Predictions of a model fitted to DFT for real and hypothetical materials (not calculations).

We ran ML-r²SCAN+rVV10 on MoSi₂(110) with a Nb(110) overlayer (remark: this method failed a lab check) and found that its work of separation is 4.58 J m⁻².
We ran ML-r²SCAN+rVV10 on ZrSi₂(111) with a Tl(0001) overlayer (remark: this method failed a lab check) and found that its work of separation is 1.05 J m⁻².
We ran ML-r²SCAN+rVV10 on OsO₂(101) with a Co(0001) overlayer (remark: this method failed a lab check) and found that its work of separation is 2.80 J m⁻².
When Pb(111) on VB(111) (CrB structure) is calculated with ML-r²SCAN+rVV10 (remark: this method failed a lab check), the work of separation is 1.79 J m⁻².